{"formula": "BiCoTeO6", "sg": "P2/m", "xc": "ML-r2SCAN", "width of the widest forbidden frequency range between phonon bands [cm^-1]": 26}
{"formula": "tellurium disulfide (TeS2)", "sg": "R-3m", "xc": "ML-r2SCAN+rVV10", "width of the widest forbidden frequency range between phonon bands [cm^-1]": 9}
{"formula": "MoMn2O6", "sg": "P-31m", "xc": "ML-r2SCAN+U", "width of the widest forbidden frequency range between phonon bands [cm^-1]": 16}
{"formula": "sodium tetrachlorozincate (Na2ZnCl4)", "sg": "Pnma", "xc": "ML-r2SCAN+rVV10", "width of the widest forbidden frequency range between phonon bands [cm^-1]": 29}
{"formula": "La5AgSe4S4", "sg": "P-42m", "xc": "ML-r2SCAN", "width of the widest forbidden frequency range between phonon bands [cm^-1]": 9}
{"formula": "MgLi2P2SeO8", "sg": "Pnma", "xc": "ML-r2SCAN+rVV10", "width of the widest forbidden frequency range between phonon bands [cm^-1]": 204}
{"formula": "TbYb3Si8Ru4", "sg": "P21/m", "xc": "ML-r2SCAN", "width of the widest forbidden frequency range between phonon bands [cm^-1]": 30}
{"formula": "CuGa6InCd2Se12", "sg": "Pc", "xc": "ML-r2SCAN+rVV10", "width of the widest forbidden frequency range between phonon bands [cm^-1]": 14}
{"formula": "AlFeLu3O7", "sg": "Pbca", "xc": "ML-r2SCAN", "width of the widest forbidden frequency range between phonon bands [cm^-1]": 37}
{"formula": "In4Ga2Si6O17", "sg": "C2/m", "xc": "ML-r2SCAN", "width of the widest forbidden frequency range between phonon bands [cm^-1]": 109}
{"formula": "HgAlRbC5IN7", "sg": "P-1", "xc": "ML-r2SCAN+rVV10", "width of the widest forbidden frequency range between phonon bands [cm^-1]": 1104}
{"formula": "NiPr2LiO6", "sg": "P21/c", "xc": "ML-r2SCAN", "width of the widest forbidden frequency range between phonon bands [cm^-1]": 10}
{"formula": "AlMg2C", "sg": "P63/mmc", "xc": "ML-r2SCAN", "width of the widest forbidden frequency range between phonon bands [cm^-1]": 45}
{"formula": "RhNbHfO6", "sg": "P42nm", "xc": "ML-r2SCAN", "width of the widest forbidden frequency range between phonon bands [cm^-1]": 34}
{"formula": "Ba4OBr6", "sg": "P63mc", "xc": "ML-r2SCAN+rVV10", "width of the widest forbidden frequency range between phonon bands [cm^-1]": 137}
{"formula": "Ni2NaRbTeO6", "sg": "P-1", "xc": "ML-r2SCAN+U", "width of the widest forbidden frequency range between phonon bands [cm^-1]": 16}
{"formula": "CrBeScLa2S7", "sg": "P-1", "xc": "ML-r2SCAN", "width of the widest forbidden frequency range between phonon bands [cm^-1]": 47}
{"formula": "InWBr6", "sg": "C2/c", "xc": "ML-r2SCAN+U+rVV10", "width of the widest forbidden frequency range between phonon bands [cm^-1]": 19}
{"formula": "Mn2Sr4Sb3O16", "sg": "Pmm2", "xc": "ML-r2SCAN", "width of the widest forbidden frequency range between phonon bands [cm^-1]": 16}
{"formula": "NiMn3Ba2O6", "sg": "P1", "xc": "ML-r2SCAN+U", "width of the widest forbidden frequency range between phonon bands [cm^-1]": 9}
{"formula": "Zn2Al2P2SeS", "sg": "R-3", "xc": "ML-r2SCAN", "width of the widest forbidden frequency range between phonon bands [cm^-1]": 29}
{"formula": "Co7Ti4Ge6", "sg": "Im-3m", "xc": "ML-r2SCAN", "width of the widest forbidden frequency range between phonon bands [cm^-1]": 3}
{"formula": "FeSr3CNCl2", "sg": "Pnma", "xc": "ML-r2SCAN", "width of the widest forbidden frequency range between phonon bands [cm^-1]": 466}
{"formula": "CsSrF3", "sg": "Pm-3m", "xc": "ML-r2SCAN", "width of the widest forbidden frequency range between phonon bands [cm^-1]": 85}